{"compound": "Hf2CoAs2", "space_group": "P63/mmc", "method": "ML-r²SCAN+rVV10", "bulk modulus [GPa]": 156}
{"compound": "Lu₈Mg₈O₂₃", "space_group": "P3₁", "method": "ML-r2SCAN", "bulk modulus [GPa]": 148}
{"compound": "KSe₂Ta", "space_group": "P6₃/mmc", "method": "ML-r²SCAN+rVV10", "bulk modulus [GPa]": 70}
{"compound": "CaPt₃Se₄", "space_group": "Pm3̄n", "method": "ML-r2SCAN", "bulk modulus [GPa]": 107}
{"compound": "As₄CuHf₈S₈", "space_group": "R3̄m", "method": "ML-r2SCAN", "bulk modulus [GPa]": 63}
{"compound": "N₅TaY₄", "space_group": "Immm", "method": "ML-r2SCAN", "bulk modulus [GPa]": 197}
{"compound": "Ba3AgSbO6", "space_group": "R-3c", "method": "ML-r2SCAN", "bulk modulus [GPa]": 91}
{"compound": "AgGdSrTe₃", "space_group": "Cmcm", "method": "ML-r²SCAN+rVV10", "bulk modulus [GPa]": 39}